Machine-learning estimates for materials that may not exist (not simulated directly)

[ML-r2SCAN+rVV10 with HSE06 band edges] tetragonal Ag2MgSiTe4 in I-42m, no. 121, Cr at the Mg position (CrMg), at the chemical potential limit most favorable to the defect (remark: further charges may be stable): formation energy (EF = Eg/2) = 0.95 eV
[ML-r2SCAN+rVV10 with HSE06 band edges] CsErCdTe3 in Cmcm, Ca on Er's site, in the growth that favours it most (remark: further charges may be stable): formation energy (EF = Eg/2) = -0.30 eV
[ML-r2SCAN with HSE06 band edges] trigonal ordered Ba0.5Sr0.5ZnOSe in P3m1, no. 156, Li at the Zn position (LiZn), at the chemical potential limit most favorable to the defect (remark: further charges may be stable): formation energy (EF = Eg/2) = 0.41 eV
[ML-r2SCAN+rVV10 with HSE06 band edges] rhombohedral ordered Mg0.5Zn0.5Te0.5Se0.5 in R3m, no. 160, F at the Te position (FTe), at the chemical potential limit most favorable to the defect (remark: further charges may be stable): formation energy (EF = Eg/2) = 1.94 eV
[ML-r2SCAN+rVV10 with HSE06 band edges] orthorhombic BaSc2TeSe3 in Pnma, no. 62, Ba-on-Sc antisite (BaSc), at the chemical potential limit most favorable to the defect (remark: further charges may be stable): formation energy (EF = Eg/2) = 1.67 eV
[ML-r2SCAN+rVV10 with HSE06 band edges] monoclinic barium calcium telluride BaCa5Te6 in C2/m, no. 12, K at the Ba position (KBa), at the chemical potential limit most favorable to the defect (remark: further charges may be stable): formation energy (EF = Eg/2) = -0.47 eV
[ML-r2SCAN with HSE06 band edges] tetragonal lutetium tantalum oxide LuTaO4 in I41/amd, no. 141, Lu monovacancy (VLu), at the chemical potential limit most favorable to the defect (remark: further charges may be stable): formation energy (EF = Eg/2) = 2.22 eV
[ML-r2SCAN with HSE06 band edges] Y2O3 in Pnma, Au on Y's site, in the growth that favours it most (remark: further charges may be stable): formation energy (EF = Eg/2) = 2.39 eV
[ML-r2SCAN with HSE06 band edges] ZnGePS in R3m, S on P's site, in the growth that favours it most (remark: further charges may be stable): formation energy (EF = Eg/2) = 0.96 eV
[ML-r2SCAN+rVV10 with HSE06 band edges] tetragonal ordered Cd0.5Zn0.5Se in P-4m2, no. 115, In at the Cd position (InCd), at the chemical potential limit most favorable to the defect (remark: further charges may be stable): formation energy (EF = Eg/2) = -0.30 eV
[ML-r2SCAN with HSE06 band edges] BaAg6Ge2S8 in Pbcm, Tb on Ba's site, in the growth that favours it most (remark: further charges may be stable): formation energy (EF = Eg/2) = 1.26 eV
[ML-r2SCAN+rVV10 with HSE06 band edges] cubic mercury selenide HgSe in F-43m, no. 216, N at the Se position (NSe), at the chemical potential limit most favorable to the defect (remark: further charges may be stable): formation energy (EF = Eg/2) = 3.80 eV
[an ML model of the study of a defect (r2SCAN, against HSE06's band edges)] cubic SiC in F-43m, no. 216, La at the Si position (LaSi) (remark: further charges may be stable): defect formation energy at mid-gap under the most favorable growth conditions = 6.32 eV
[ML-r2SCAN with HSE06 band edges] cubic hafnium sulfide HfS2 in Fd-3m, no. 227, Sc at the Hf position (ScHf), at the chemical potential limit most favorable to the defect (remark: further charges may be stable): formation energy (EF = Eg/2) = 0.62 eV
[ML-r2SCAN+rVV10 with HSE06 band edges] orthorhombic SmScSeS2 in Pna21, no. 33, F at the S position (FS), at the chemical potential limit most favorable to the defect (remark: further charges may be stable): formation energy (EF = Eg/2) = 0.33 eV
[ML-r2SCAN with HSE06 band edges] hexagonal ordered NaMg0.5Zn0.5P in P-6m2, no. 187, S at the P position (SP), at the chemical potential limit most favorable to the defect (remark: further charges may be stable): formation energy (EF = Eg/2) = 0.88 eV